formula  symmetry  system  theory  electron work function [eV]
Li₅Bi₄O₉  I4/mmm  (001) slab  ML-r2SCAN+rVV10  4.19
Sr₂Cu₃ZnGe₄  P-4m2  (111) slab  ML-r2SCAN  3.70